Crystal, Space group, Case, Theory, Remark, Result
ZrRhPdAl, "F-43m, no. 216", -, ML-r2SCAN, -, αV/3 at 300 K 11 10⁻⁶/K
Mn2NiIr, "I-4m2, no. 119", -, ML-r2SCAN, -, predicted band-gap energy 0.0 eV
C6H15NO4, "C2, no. 5", -, ML-r2SCAN+rVV10, -, effective mass of electrons 3 m₀
Mo3Y2N, "P4132, no. 213", "Va_{Y} migration, path: the easiest", ML-r2SCAN on a learned potential's paths, -, diffusion energy barrier 1.0 eV
K2P7I11, "P1, no. 1", "(001) face, from the bulk band edges", ML-HSE06, -, IP 6.1 eV
Ba0.5Sr0.5Hf0.25Ge0.75O3/SrSnxTi1−xO3 (x = 0.75) interface on a (001) LaInO3 substrate, -, -, an ML model of a dielectric-dependent hybrid + SOC, this method failed a lab check, conduction band offset of SrSn0.75Ti0.25O3 with respect to Ba0.5Sr0.5Hf0.25Ge0.75O3 1.0 eV
Ba2La2Ge4O13, "C2/c, no. 15", "Ge_{La} defect, in the growth regime where the defect forms most readily", ML-r2SCAN with HSE06 band edges, further charges may be stable, energy of defect formation with the Fermi level at the gap centre 1.8 eV
Rb3TlH4, "R-3m, no. 166", (11-23) face, ML-r2SCAN+rVV10, -, surface formation energy 0.3 J/m2
SnS monolayer/RuO2 (110) interface, -, -, ML-r2SCAN+rVV10 with HSE06 band edges, this method failed a lab check, n-type Schottky barrier 1.2 eV
HgCd2F6, "Immm, no. 71", -, ML-r2SCAN and r2SCAN+rVV10, -, high-frequency dielectric constant ε∞ 2.9
Te3WO12, "C2/c, no. 15", "(001) face, from the bulk band edges", ML-HSE06, -, IP 9.4 eV
TiMoAl6, "Cmmm, no. 65", (201) face, ML-r2SCAN, -, surface formation energy 1.6 J/m2
amorphous Ta40Se39Te21, -, -, ML-r2SCAN+rVV10, a learned potential made the glass, E_form -0.6 eV/atom
Ni4Pt, Imma, -, ML-r2SCAN, -, shear modulus 95 GPa
Mg2Si (111) on a Sb2S3 (100) substrate, -, -, ML-r2SCAN+rVV10, this method failed a lab check, work of separation per unit area 0.5 J/m2
Zr2Ni3Si5, Ibam, -, ML-r2SCAN, -, unscreened plasma frequency 2.5 eV
Hf2(CN2)N2, P-3m1, -, ML-r2SCAN, -, low-frequency dielectric constant 19
AcTh2NbO8, "I-42m, no. 121", -, ML-r2SCAN, -, shear modulus 46 GPa
GaSb2O6, Pbcn, (110) surface, ML-r2SCAN+rVV10, -, surface formation energy 0.8 J/m2
CeGdO2S, "P3m1, no. 156", -, ML-HSE06, -, predicted band-gap energy 2.7 eV
HfZrSr, "P4/nmm, no. 129", (110) face, ML-r2SCAN, -, surface formation energy 0.9 J/m2
Tm8ZnSiP7, P-1, "neutral P vacancy, P-rich", ML-r2SCAN, -, ΔEf 4.0 eV
Y2TaO5, "C2/c, no. 15", -, ML-r2SCAN+U, -, hole mass 3.1 m₀
Sr4Ge8Bi2Te10S3, "R-3m, no. 166", -, ML-r2SCAN+rVV10, -, shear modulus 27 GPa